- Mo2TePbC in P4/mmm: ML-r²SCAN ρλ product along the best axis 15.2 ×10⁻¹⁶ Ω m²
- Ag5Pt6 in C2/m: ML-r²SCAN ρλ product along the best axis 10.7 ×10⁻¹⁶ Ω m²
- Pt2B3 in C2/m: ML-r²SCAN ρλ product along the best axis 12.5 ×10⁻¹⁶ Ω m²
- YMn2GeN in Cmcm: ML-r²SCAN ρλ product along the best axis 24.9 ×10⁻¹⁶ Ω m²
- Li4IrCu in P6/mmm: ML-r²SCAN ρλ product along the best axis 10.5 ×10⁻¹⁶ Ω m²
- BiInO2 in R-3m: ML-r²SCAN ρλ product along the best axis 15.6 ×10⁻¹⁶ Ω m²
- V3Se5 in P6_3/mmc: ML-r²SCAN ρλ product along the best axis 82 ×10⁻¹⁶ Ω m²
- Mg9ZnIn2 in R-3m: ML-r²SCAN ρλ product along the best axis 10.9 ×10⁻¹⁶ Ω m²
- Zn2Ca6Mg in C2/m: ML-r²SCAN ρλ product along the best axis 15.3 ×10⁻¹⁶ Ω m²
- HgAl2Bi2 in C2/m: ML-r2SCAN+rVV10 ρλ product along the best axis 13.0 ×10⁻¹⁶ Ω m²
- Sr2Pd4Ge3P in P-4m2: ML-r²SCAN ρλ product along the best axis 10.9 ×10⁻¹⁶ Ω m²
- Fe2RhPt5 in Pbam: ML-r²SCAN ρλ product along the best axis 10.3 ×10⁻¹⁶ Ω m²
- TbRh4Co4 in P4_2/nmc: ML-r²SCAN ρλ product along the best axis 12.6 ×10⁻¹⁶ Ω m²
- Pt5CuSn3 in R3m: ML-r²SCAN ρλ product along the best axis 11.4 ×10⁻¹⁶ Ω m²
- Sr5La in Amm2: ML-r²SCAN ρλ product along the best axis 47.9 ×10⁻¹⁶ Ω m²
- Zr4Ni3RuSi4 in P-4m2: ML-r²SCAN ρλ product along the best axis 19.8 ×10⁻¹⁶ Ω m²